Rough figures, taken from calculations and perturbed at random.

Within approximate r2SCAN, the average segregation energy per defect for the Σ17(530) GB of Mo with its spacious and compact Mo sites both vacant comes to about -2.25 eV.
Q: What is the approximate r2SCAN highest TS energy among impurity hops for vacancy-mediated Al diffusion on the Si sublattice in 3C-SiC (2- charge state, unpaired electrons: 3) (remark: The lowest form has the vacancy as far from the guest as the definition allows, so they may repel, and be kept together only by the definition; If the spin changes on the way, to 1 unpaired electrons, the barrier in r2SCAN could be as low as 3.68 eV; If the spin changes on the way, to 1 unpaired electrons, the barrier in HSE06 could be as low as 3.61 eV)? A: 2.4 eV.
Here the Eb (positive if bound) for (Nb_Hf-Hᵢ)⁻ from Nb_Hf⁰ + Hᵢ⁻ for a substitutional Nb impurity at the Hf site adjacent to a H interstitial (Nb_Hf–Hᵢ) in baddeleyite-type HfO₂ is given by approximate r2SCAN as 0.4 eV.
The value we adopt for the approximate r2SCAN ΔEm for 3D migration of Ga migration by the interstitial mechanism in CaF2 (Fm-3m, fluorite-type, charge +3) (remark: r2SCAN's barrier changed by -0.60 eV from the smaller supercell to the larger, so it may not be converged in the cell's size) is 2.11 eV.
If approximate r2SCAN (VASP, relaxed, k points: 4) is used for As for Si in the film (site 11, with 5 Ti and 2 Si as neighbours) at a contact of amorphous Ti0.50Si0.50 on Si, sample 6, the resulting electron injection barrier shift is 0.01 eV.
With the approximate r2SCAN functional, the ideal work of separation with unrelaxed surfaces for Hf₃W deposited on amorphous HfSiO₄ (remark: a learned potential made the glass) works out to about 2.76 J m-2.
For N in W at 400 K, the grain-boundary segregation free energy ΔG_seg at the approximate r2SCAN level of theory is -2.82 eV.
For a system consisting of NbO₂(101) [I4₁/a] on top of Si₂CN₄(100) [Aea2], the approximate r2SCAN+rVV10 with HSE06 band edges conduction band step from Si₂CN₄ to NbO₂ is -3.72 eV.
At the approximate r2SCAN+rVV10 with HSE06 band edges level, the valence band step from SrZn₂As₂ to LaSeF for P63/mmc LaSeF(0001) on P-3m1 SrZn2As2(0001) is -0.3 eV.
Approximate r2SCAN puts the ΔEm for 3D migration for N interstitial migration in hcp Ti at 2.74 eV.
In the approximate HSE06 description of a substitutional N impurity at the O site adjacent to an O monovacancy (N_O–V_O) in m-ZrO₂ (remark: N_O–v_O(+6) may not be converged), the metastable charge-state transition level (6+/5+) under the CBM is about 4.24 eV.
The approximate HSE06 prediction for the ΔEm for 3D migration of Na migration by the interstitial mechanism in In2O3 (Ia-3, bixbyite, charge +1) is about 0.9 eV.
